Surrogate-model predictions for possibly hypothetical materials:

[ML-r2SCAN meta-GGA] calcium palladium tantalum germanide Ca3Pd2Ta2Ge4 (Immm): E_f = -0.65 eV per atom
[ML-r2SCAN meta-GGA] Zn3Fe5Si2Sn2Pt5Rh3 (R3m): E_f = -0.38 eV per atom
[ML-r2SCAN+U] magnesium chromium oxide Mg3CrO8 (Pmc21): E_f = -1.98 eV per atom
[ML-r2SCAN meta-GGA] ZnSc5InAl4O16 (P2/m): E_f = -3.28 eV per atom
[ML-r2SCAN+rVV10] NaPtIn2 intermetallic (Fm-3m): E_f = -0.42 eV per atom
[ML-r2SCAN meta-GGA] lanthanum magnesium palladium arsenide La2MgPd4As3 (P2): E_f = -1.02 eV per atom
[ML-r2SCAN meta-GGA] magnesium molybdenum carbide MgMoC2 (P63/mmc): E_f = 0.10 eV per atom
[ML-r2SCAN+rVV10] lithium cadmium sulfide Li2CdS2 (Ibam): E_f = -1.16 eV per atom
[ML-r2SCAN meta-GGA] strontium copper oxide SrCu3O4 (Pm-3n): E_f = -1.32 eV per atom
[ML-r2SCAN meta-GGA] tungsten hafnium nitride W8Hf10N21 (Cm): E_f = -1.23 eV per atom
[ML-r2SCAN meta-GGA] BaAg2BSe4 (I-42m): E_f = -0.70 eV per atom
[ML-r2SCAN meta-GGA] Ba2Al3Si (P-6m2): E_f = -0.37 eV per atom
[ML-r2SCAN meta-GGA] manganese rhodium silicide Mn3RhSi (P1): E_f = -0.40 eV per atom
[ML-r2SCAN meta-GGA] Mg2Co2Zn intermetallic (P4/mbm): E_f = 0.07 eV per atom
[ML-r2SCAN meta-GGA] magnesium hafnium boride MgHf4B6 (P-6m2): E_f = -0.82 eV per atom
[ML-r2SCAN+rVV10] Rb9Li3P4S16 (Pmn21): E_f = -1.16 eV per atom